Properties predicted by machine learning for known or invented materials.

Calculations on ZnCoP2S6(10-3) surface [P21] with ML-r²SCAN yield a γ_surf of 0.3 J m⁻². Calculations on Ca3Mg(100) surface [Pnma] with ML-r²SCAN+rVV10 yield a γ_surf of 0.6 J m⁻². Calculations on LaMg3As3(11-24) surface [P63/mmc] with ML-r²SCAN+rVV10 yield a γ_surf of 0.8 J m⁻². With ML-r²SCAN, we obtain for the (010) surface of HgBe3Se4 [Pmn21] a γ_surf of 0.3 J m⁻². With ML-r²SCAN, we obtain for SrGeO2(001) surface [P4/n] a γ_surf of 0.5 J m⁻². With ML-r²SCAN+rVV10, we obtain for K6Te2S(0001) surface [R-3] a γ_surf of 0.2 J m⁻². With ML-r²SCAN, we obtain for BaHgIn(101) surface [Imm2] a γ_surf of 0.5 J m⁻². Calculations on BiInO4(001) surface [P-421m] with ML-r²SCAN yield a γ_surf of 1.1 J m⁻².